Machine-learning estimates, not calculations

Q: What does ML-predicted HSE06 give for a Ta_Hf substitution paired with an extra, interstitial Li atom in monoclinic HfO2 (remark: shallow levels aren't counted)?
A: The ε(+1/0) − E_V is 4.78 eV.